The (211) face of MnFe₃ in No. 221 was studied in ML-DFT (r2SCAN), where its workfunction equals 4.26 eV. LiPaMn2B4O12 in C2/c was studied in ML-hybrid DFT (HSE06), where its electronic contribution to the dielectric constant equals 3.73.